Estimates, from a fitted model

Columns: ML-estimated energy gap [eV]; ML-estimated melting temperature T_m [K]; ML-estimated Young's modulus [GPa]
TlDySe2: 1.5 1559 60
Sr4GdCr3O10: 2.8 2098 169
B0.6As0.4: 1.9 1740 238
K3Al0.03B0.97Se3: 2.8 807 17.7
Sr3Y2SnPt2O12: 2.4 2024 156
cubic Ca2RbClO6 [Fm-3m]: 5.2 1165 66
ScNbPb2O5.95S0.05: 3.3 1660 132
Ba2Mn0.3Cu0.7Ag1.86Se2O2: 1.2 1411 78